Surrogate-model predictions

tetragonal YB$_{4}$ (100) deposited on α-Ti$_{3}$AlC$_{2}$ (0001) / ML-predicted r²SCAN+rVV10 / work of separation 3.14 J/m²
tetragonal Ta$_{2}$B (101) deposited on monoclinic Pt$_{3}$Si (10$\bar{1}$) / ML-predicted r²SCAN+rVV10 / work of separation 5.49 J/m²
cubic Co$_{2}$MnGa (110) deposited on cubic ZnGa$_{2}$O$_{4}$ (100) / ML-predicted r²SCAN+rVV10 (remark: this method failed a lab check: work of separation) / work of separation 2.33 J/m²
orthorhombic Zr$_{2}$Se (100) deposited on rhombohedral RbHoO$_{2}$ (10$\bar{1}$4) / ML-predicted r²SCAN+rVV10 (remark: this method failed a lab check: work of separation) / work of separation 0.88 J/m²
L12 TmIn$_{3}$ (100) deposited on trigonal PtSe$_{2}$ (0001) / ML-predicted r²SCAN+rVV10 / work of separation 1.27 J/m²
tetragonal Th$_{2}$N$_{2}$Te (103) deposited on cubic PbSe (110) / ML-predicted r²SCAN+rVV10 / work of separation 0.74 J/m²
hexagonal Hf (0001) deposited on double perovskite Ca$_{3}$WO$_{6}$ (010) / ML-predicted r²SCAN+rVV10 (remark: this method failed a lab check: work of separation) / work of separation 2.96 J/m²
NaCl-type GdSb (100) deposited on Cu3Au-type HfIr$_{3}$ (100) / ML-predicted r²SCAN+rVV10 / work of separation 3.49 J/m²
Im-3m W(110) on P4/mcc NbTe4(110) / ML-predicted r²SCAN+rVV10 / work of separation 2.19 J/m²
orthorhombic Pd$_{3}$S (001) deposited on half-Heusler ZrCoBi (110) / ML-predicted r²SCAN+rVV10 (remark: this method failed a lab check: work of separation) / work of separation 2.43 J/m²
P63/mmc Ta2AlC(0001) on I4/mcm Zr2Si(101) / ML-predicted r²SCAN+rVV10 / work of separation 4.15 J/m²
hexagonal Re (10$\bar{1}$0) deposited on cubic NiAl (110) / ML-predicted r²SCAN+rVV10 / work of separation 3.97 J/m²
Im-3m Na(110) on P212121 ZnO2H2(001) / ML-predicted r²SCAN+rVV10 (remark: this method failed a lab check: work of separation) / work of separation 0.95 J/m²
rhombohedral BaGeF$_{6}$ (11$\bar{2}$0) deposited on trigonal Ge$_{2}$Sb$_{2}$Te$_{5}$ (0001) / ML-predicted r²SCAN+rVV10 / work of separation 0.19 J/m²
cubic Ge (110) deposited on monoclinic LaTaO$_{4}$ (100) / ML-predicted r²SCAN+rVV10 / work of separation 0.77 J/m²
cubic LaZn (110) deposited on cubic Y$_{2}$O$_{3}$ (110) / ML-predicted r²SCAN+rVV10 (remark: this method failed a lab check: work of separation) / work of separation 2.02 J/m²
tetragonal SnO (001) deposited on scheelite-type CaWO$_{4}$ (001) / ML-predicted r²SCAN+rVV10 / work of separation 0.45 J/m²
hexagonal Ti$_{2}$InN (0001) deposited on 4H-CdBr$_{2}$ (0001) [4H polytype] / ML-predicted r²SCAN+rVV10 (remark: this method failed a lab check: work of separation) / work of separation 1.79 J/m²
orthorhombic Y$_{3}$Ge$_{4}$ (001) deposited on tetragonal K$_{2}$HgO$_{2}$ (110) / ML-predicted r²SCAN+rVV10 (remark: this method failed a lab check: work of separation) / work of separation 1.69 J/m²
orthorhombic SiSe$_{2}$ (110) deposited on rhombohedral NaYS$_{2}$ (10$\bar{1}$4) / ML-predicted r²SCAN+rVV10 / work of separation 0.24 J/m²
R32 Ni3Se2(10-11) on Cmcm Pd3S(111) / ML-predicted r²SCAN+rVV10 / work of separation 1.8 J/m²
BaNiO3(10-10) [P63/mmc]/RbTmS2(10-14) [R-3m] interface / ML-predicted r²SCAN+rVV10 / work of separation 0.58 J/m²
rhombohedral B$_{13}$C$_{2}$ (0001) deposited on cubic V$_{3}$Si (111) / ML-predicted r²SCAN+rVV10 / work of separation 4.46 J/m²
rhombohedral perovskite LaCuO$_{3}$ (10$\bar{1}$4) deposited on distorted antiperovskite Ca$_{3}$AsN (100) / ML-predicted r²SCAN+rVV10 (remark: this method failed a lab check: work of separation) / work of separation 1.62 J/m²
P63/mmc Ti2InN(0001) on I4/mmm NbPd3(112) / ML-predicted r²SCAN+rVV10 / work of separation 4.7 J/m²
Pm-3m TmIn3(110) on P63/mmc Zn(0001) / ML-predicted r²SCAN+rVV10 / work of separation 1.58 J/m²
cubic ZrIr$_{3}$ (100) deposited on orthorhombic perovskite BaTiO$_{3}$ (100) / ML-predicted r²SCAN+rVV10 (remark: this method failed a lab check: work of separation) / work of separation 3.13 J/m²
α-Ti$_{3}$AlC$_{2}$ (0001) deposited on tetragonal TiAl$_{3}$ (101) / ML-predicted r²SCAN+rVV10 / work of separation 3.56 J/m²
P-6m2 TaN(10-10) on Pm-3m VRh3(110) / ML-predicted r²SCAN+rVV10 / work of separation 2.96 J/m²
tetragonal MoO$_{2}$ (100) deposited on hexagonal YB$_{2}$ (11$\bar{2}$0) / ML-predicted r²SCAN+rVV10 / work of separation 2.12 J/m²
Ca (001)/MoN (10$\bar{1}$1) (δ-MoN structure) / ML-predicted r²SCAN+rVV10 (remark: this method has passed no lab check, and failed one on pairs that react) / work of separation 2.7 J/m²
P63/mmc Ti3AlC2(0001) on P63/mmc Ta2GaC(0001) / ML-predicted r²SCAN+rVV10 / work of separation 5.38 J/m²